monoclinic CdCu$_2$B$_2$O$_6$ (P2$_1$/c); ML-r²SCAN; B$_0$ 101 GPa
monoclinic AuCrTe$_4$ (gold chromium telluride) (P2/m); ML-r²SCAN; electrical resistivity at 300 K 89 uOhm cm